Compound & Symmetry & Theory & Predicted band gap with SOC [eV] \\
\hline
SnSb$_2$H$_2$Se$_3$ & I4/mmm, #139 & ML-r2SCAN & 0.01 \\
HgCdAsF & P43 & ML-HSE06 & 0.70 \\